Estimates, from a fitted model

compound | ML-estimated thermal expansion coefficient [×10⁻⁶ K⁻¹]
Lu3Al0.05Ga4.95O12 = 7.7
HoRu2Si0.95P0.05C = 8.0
Ga1.002Fe0.003H0.85Na0.15O2 = 11.5
Pt0.46C0.54 = 7.8
MoN2 = 5.0
Fe2N0.658C0.2096Al0.0524 (P-31m, trigonal) = 17.3
Fe2PdO4 = 8.3
TiGaMo2C2 (P63/mmc, hexagonal) = 8.6
Nb0.97Co0.03C0.88 = 7.6
NbHoCa2O6 (Fm-3m, cubic) = 9.0
SrZnTcP2O9 = 9.0
Zr2N0.2Li0.8C = 7.8
Yb(LaO2)3 = 8.9
Cd2Os2S7 = 8.1
Cs3GaS3 = 26.4
NdZnGe = 13.6
CsCuIn2 = 27.5
CuNiO2 = 10.4
Sb2Ir3 = 8.0
InGa3As4 = 6.2
LaSmO3 (R-3c, rhombohedral) = 9.5
ScTiAlC = 9.2
Na2.85K0.15P = 33.9
Al0.9Zn0.1 = 20.7